Surrogate-model predictions

ML-HSE06 gives one La atom in place of a host W atom and one Sr atom in place of a host W atom side by side in 2H-WSe2 a complex binding energy with E_F at the valence band's top of 1.52 eV.
estimated r2SCAN gives the +3 state of Nb atom at an interstitial site in ZnS [F-43m] (zinc-blende) a hopping barrier for long-range diffusion of 1.33 eV.
ML-HSE06 predicts that an extra, interstitial O atom beside a Ga vacancy in beta-Ga2O3 [C2/m] (remark: shallow levels aren't counted) has a transition level above valence band (0/-1) of 1.78 eV.
ML-predicted HSE06 gives B occupying one Be site and one Se atom in place of a host O atom side by side in wurtzite BeO a binding energy (positive if they attract) (B_Be(+1) + Se_O(+2) → B_Be–Se_O(+3)) of -0.79 eV.
ML-predicted HSE06 gives a single Zr atom replacing Mg paired with the O monovacancy at nearest-neighbour distance in rock-salt MgO a binding energy associated with Zr_Mg(+2) + v_O(0) → Zr_Mg–v_O(+2) of 0.26 eV.
ML-r2SCAN predicts that diffusing S interstitials in the -2 charge state in SiGe [F-43m] (ordered zinc-blende) has a long-range migration barrier of 1.24 eV.
ML-HSE06 gives the nearest-neighbour pair of C at a site normally held by O and a single C atom replacing O in wurtzite ZnO [P63mc] a fixed-charge binding energy for C_O(+1) + C_O(+2) → C_O–C_O(+3) of 3.54 eV.
ML-predicted HSE06 predicts that a nearest-neighbor pair of Ta on the Mo site and Hf substituting for Mo in 2H-MoS2 [P63/mmc] (remark: shallow levels aren't counted) has a transition level below conduction band (-1/-2) of 0.86 eV.
ML-estimated HSE predicts that Mn on B's site next to interstitial vanadium (V, which isn't a vacancy) in BN [F-43m] has a binding energy (positive if they attract) (between neutral defects) of 4.08 eV.
ML-estimated HSE06 gives the first-neighbour pair formed by Re occupying one Si site and the Lu_Si substitutional defect in α-quartz SiO2 (remark: shallow levels aren't counted) a position of the +2/+1 level above the VBM of 1.69 eV.
ML-estimated DFT-HSE06 gives an interstitial vanadium atom paired with an interstitial hydrogen atom in GaN (remark: shallow levels aren't counted) a transition level above valence band (+2/+1) of 2.03 eV.
ML-predicted r2SCAN predicts that the Ba_Ca–V_Ca complex, q = -2 in fluorite CaF2 has a rate-limiting migration barrier of 2.7 eV.
ML-HSE06 gives a single Y atom replacing Hf next to Ti on the Zr sublattice in HfZrO4 [Pc] (an ordered alloy) (remark: shallow levels aren't counted) a -1/-2 thermodynamic level (from VBM) of 3.99 eV.
surrogate HSE06 predicts that a nearest-neighbor pair of interstitial nitrogen and barium replacing a hafnium atom in monoclinic HfO2 [P21/c] has a fixed-charge binding energy (q = +1) of 1.99 eV.
ML-r2SCAN gives mobile interstitial Mo with charge +2 in ZnSe [F-43m] (zinc-blende) a migration enthalpy of 1.09 eV.
ML-estimated r2SCAN predicts that Sr_Co + V_Co complex in Co (hcp) has a migration barrier of 1.58 eV.
surrogate HSE06 predicts that the 1NN complex of Cu substituting for Hf with one Sr atom in place of a host Hf atom in hafnon, HfSiO4 (remark: shallow levels aren't counted) has a transition level above valence band (0/-1) of 0.8 eV.
ML-predicted HSE06 predicts that Ca on W's site next to Nb on W's site in bulk 2H-WS2 (remark: shallow levels aren't counted) has a -1/-2 level relative to the VBM of 0.82 eV.
ML-estimated HSE06 predicts that the Fe_Si-Sn_Si complex in β-Si3N4 has a binding energy (positive if they attract) (Fermi level at mid-gap) of 0.02 eV.
ML-predicted HSE06 predicts that the first-neighbour pair formed by Li occupying one Zr site and Si on the Zr sublattice in monoclinic ZrO2 [P21/c] (remark: shallow levels aren't counted) has a transition level above valence band (0/-1) of 1.08 eV.
ML-predicted HSE06 gives the Ta_Al-Zr_Al pair in wurtzite AlN (remark: shallow levels aren't counted) a ε(+1/0) − E_V of 4.19 eV.
ML-predicted r2SCAN predicts that mobile interstitial N carrying total charge -1 in α-Al2O3 has a migration barrier of 1.76 eV.
estimated HSE06 predicts that the carbon vacancy beside boron on the carbon site in diamond (remark: shallow levels aren't counted) has a -1/-2 charge-state transition energy above the VBM of 3.28 eV.
estimated HSE06 gives a Fe_i interstitial beside a cobalt interstitial in diamond cubic Si a charge-conserving binding energy for Co_i(0) + Fe_i(0) → Co_i–Fe_i(0) of 0.34 eV.
surrogate r2SCAN predicts that vacancy-assisted Cr on Ru sites (with V_Ru) in hcp Ru has an activation energy for migration of 2.15 eV.
surrogate HSE06 predicts that a complex of manganese substituting for gallium and a vacant indium site in In0.5Ga0.5As, with In and Ga in alternate (001) planes (the real alloy is mostly random) has a binding energy (attraction positive) for Mn_Ga(-1) + v_In(-1) → Mn_Ga–v_In(-2) of 0.03 eV.
surrogate HSE06 predicts that a nearest-neighbor pair of a Na atom at an interstitial site and a Cu atom at an interstitial site in tetragonal SrTiO3 has an energy released by the reaction Cu_i(+2) + Na_i(+1) → Cu_i–Na_i(+3) of -0.02 eV.
estimated HSE06 gives a complex of Sr at a site normally held by In and Hf on the In sublattice at nearest-neighbour separation in c-In2O3 an energy gain upon Hf_In(+1) + Sr_In(-1) → Hf_In–Sr_In(0) of 0.53 eV.
ML-estimated HSE06 predicts that an extra Cu atom between lattice sites with substitutional Ga on the Ge site as its nearest neighbour in germanium has a binding energy with the Fermi level at the valence band's top of 0.41 eV.
ML-estimated r2SCAN predicts that Nb migration by the vacancy mechanism in TiN [Fm-3m] (rock-salt, on N's site, paired with a vacancy of N) has a diffusion barrier of 3.86 eV.
ML-estimated r2SCAN gives Fe atom at an interstitial site [+1] in rutile SnO2 a rate-limiting migration barrier of 0.23 eV.
ML-predicted HSE06 predicts that a Lu_C substitution next to P at a Si site in beta-SiC (remark: shallow levels aren't counted) has a (+3/+2) level measured from the valence band maximum of 0.13 eV.